compound & theory & remark & predicted Tauc gap [eV] \\
\hline
non-crystalline Sb$_{0.5}$Zr$_{0.41}$Ge$_{0.09}$ & ML-r2SCAN with HSE06's shift & a learned potential made the glass; this method failed a lab check & 1.8 \\
amorphous La86Cu14 oxide & ML-r2SCAN with HSE06's shift & a learned potential made the glass; this method failed a lab check & 4.2 \\
non-crystalline tantalum tungsten aluminum oxynitride (Ta$_{0.76}$W$_{0.18}$Al$_{0.06}$O$_{1.061}$N$_{0.979}$) & ML-r2SCAN with HSE06's shift & a learned potential made the glass; this method failed a lab check & 3.1 \\
non-crystalline Te$_{0.65}$W$_{0.27}$Se$_{0.08}$ & ML-r2SCAN with HSE06's shift & a learned potential made the glass; this method failed a lab check & 1.2 \\
amorphous Sb17In2Ge12Se69 & ML-r2SCAN with HSE06's shift & a learned potential made the glass; this method failed a lab check & 1.5 \\
non-crystalline P$_{0.58}$Ga$_{0.42}$O$_{x}$ & ML-r2SCAN with HSE06's shift & a learned potential made the glass; this method failed a lab check & 5.7 \\
non-crystalline Ge$_{0.41}$Te$_{0.3}$As$_{0.29}$ & ML-r2SCAN with HSE06's shift & a learned potential made the glass; this method failed a lab check & 0.4 \\
non-crystalline As$_{0.82}$S$_{0.11}$In$_{0.07}$ & ML-r2SCAN with HSE06's shift & a learned potential made the glass; this method failed a lab check & 0.8 \\
non-crystalline hafnium scandium oxynitride (Hf$_{0.62}$Sc$_{0.38}$O$_{0.724}$N$_{0.724}$) & ML-r2SCAN with HSE06's shift & a learned potential made the glass; this method failed a lab check & 3.2 \\
non-crystalline Te$_{0.61}$Ag$_{0.23}$S$_{0.12}$In$_{0.04}$ & ML-r2SCAN with HSE06's shift & a learned potential made the glass; this method failed a lab check & 0.4 \\
non-crystalline B$_{0.66}$Zn$_{0.34}$O$_{x}$ & ML-r2SCAN with HSE06's shift & a learned potential made the glass; this method failed a lab check & 5.1 \\
non-crystalline hafnium zirconium yttrium oxynitride (Hf$_{0.52}$Zr$_{0.26}$Y$_{0.22}$O$_{0.548}$N$_{0.895}$) & ML-r2SCAN with HSE06's shift & a learned potential made the glass; this method failed a lab check & 3.0 \\
non-crystalline Sn$_{0.59}$W$_{0.24}$In$_{0.11}$Zn$_{0.06}$O$_{x}$ & ML-r2SCAN with HSE06's shift & a learned potential made the glass; this method failed a lab check & 3.4 \\
amorphous Si53Ta47 oxide & ML-r2SCAN with HSE06's shift & a learned potential made the glass; this method failed a lab check & 5.1 \\
non-crystalline As$_{0.42}$Te$_{0.36}$Ge$_{0.22}$ & ML-r2SCAN with HSE06's shift & a learned potential made the glass; this method failed a lab check & 0.6 \\
non-crystalline Sb$_{0.42}$In$_{0.33}$Te$_{0.25}$ & ML-r2SCAN with HSE06's shift & a learned potential made the glass; this method failed a lab check & 0.3 \\
non-crystalline Ge$_{0.44}$Se$_{0.4}$In$_{0.08}$Sb$_{0.08}$ & ML-r2SCAN with HSE06's shift & a learned potential made the glass; this method failed a lab check & 0.5 \\
non-crystalline Si$_{0.62}$Al$_{0.3}$Ge$_{0.08}$O$_{x}$ & ML-r2SCAN with HSE06's shift & a learned potential made the glass; this method failed a lab check & 5.8 \\
non-crystalline Te$_{0.82}$Ta$_{0.18}$O$_{x}$ & ML-r2SCAN with HSE06's shift & a learned potential made the glass; this method failed a lab check & 3.6 \\
amorphous Ta70Nb15Hf15 oxide & ML-r2SCAN with HSE06's shift & a learned potential made the glass; this method failed a lab check & 4.5 \\
a-In$_{0.58}$Ta$_{0.42}$ & ML-r2SCAN with HSE06's shift & a learned potential made the glass; this method failed a lab check & 1.9 \\
amorphous Si50Hf37Ca13 oxynitride with 55% N & ML-r2SCAN with HSE06's shift & a learned potential made the glass; this method failed a lab check & 3.9 \\
non-crystalline Hf$_{0.69}$Mg$_{0.31}$O$_{x}$ & ML-r2SCAN with HSE06's shift & a learned potential made the glass; this method failed a lab check & 5.6 \\
amorphous B59Mg26Zr15 oxide & ML-r2SCAN with HSE06's shift & a learned potential made the glass; this method failed a lab check & 5.9 \\